A fitted model's guesses for materials that may not exist (not simulated directly):

formula & space group & system & functional & formation energy E$_{f}$ [eV] \\
\hline
NiScN$_{2}$ & Cmcm & neutral V$_{\mathrm{Ni}}$, Ni-rich & ML-DFT-r2SCAN & 1.07 \\
Au$_{3}$NaRb$_{3}$ & C2/m & neutral V$_{\mathrm{Na}}$, Na-rich & ML-DFT-r2SCAN & 0.75 \\
Sc$_{2}$CuSe$_{4}$ & Fd$\bar{3}$m & neutral V$_{\mathrm{Sc}}$, Sc-rich & ML-DFT-r2SCAN & 7.05 \\
ScTi2Se4 & C2/m & neutral Ti vacancy, Ti-rich & ML-DFT-r2SCAN & 1.87 \\